# Predictions of a model fitted to DFT for known or invented materials (not simulated directly)

## cubic CdZn₇Se₈ (No. 216), selenium hopping between interstitial positions, path: the easiest
ML-HSE06 on a learned potential's paths results
migration barrier: 0.32 eV

## FeGaF5 (C2/c)
ML-DFT-HSE06 results
optical permittivity ε_opt: 2.19

## cubic Mg₈OSe₇ (No. 216), cobalt atom occupying a magnesium lattice site (Co_Mg), growth conditions most conducive to defect formation
ML-r²SCAN with HSE06 band edges results
remark: further charges may be stable
defect formation enthalpy with the Fermi energy at midgap: 0.53 eV

## Pnma NiSi(111) on P63/mcm Y5Ge3(10-10)
ML-r²SCAN+rVV10 results
remark: this method failed a lab check
work of separation (WoS): 3.34 J/m^2

## NbS₂Br₂ (2L)
ML-r²SCAN+rVV10 results
remark: this method failed a lab check
reversible work of separation per unit interface area: 0.224 J/m^2

## triclinic Ba₃Li₅ZnAsO₅(001) (No. 2)
ML-DFT-r2SCAN results
valence band maximum below the vacuum level: 2.07 eV

## hexagonal PdAsO₄(101̄0) (No. 173), from the bulk band edges
ML-DFT-HSE06 results
valence band maximum below the vacuum level: 8.74 eV

## Hf3O (P4/nmm), (001) surface
ML-DFT-r2SCAN results
work function Φ: 2.92 eV

## Hf2Hg (P63/mmc)
ML-DFT-r2SCAN results
plasma frequency: 3.25 eV

## Lu8RuSi3 (P1)
ML-DFT-r2SCAN results
shear modulus: 44.3 GPa

## monoclinic SiZn₂RuO₆ (No. 15), silicon vacancy (V_Si) diffusion, ion charge: 2, path: the easiest
ML-HSE06 on a learned potential's paths results
migration barrier: 2.29 eV

## orthorhombic monocalcium aluminate(100) (No. 62), from the bulk band edges
ML-DFT-r2SCAN results
valence band maximum below the vacuum level: 4.69 eV